Estimates, from a fitted model

# ML-estimated band gap energy [eV]; ML-estimated atomic volume Ω [Å³ per atom]
MgCd2Sb2 0.35 26.9
Fe0.2Mn0.8S 2.1 20.0
Gd2GeO4 3.9 15.16
Tl6Zn5Ge3Te12S2 1.0 29.1
Ti2Rb2O9 3.3 15.53
Na8Sb21As19Pb4S68 1.7 24.3
ordered RbNa1.5Li0.5YBr6 5.1 32.4
Zn2NbScO6 3.9 11.24
NiGa2Cl0.02Br7.98 2.9 30.4
La3Si2O6Cl5 6.7 18.02
LaMg2TaAs2O11 4.4 13.15
KLaGeSe4 2.5 29.7
La3PSe5Br2 2.2 27.9
Ag2Sb6Pb3S13 1.4 24.3
AlSb0.1As0.9 1.9 23.3
H14C4.9B0.1N3Cl 6.2 8.96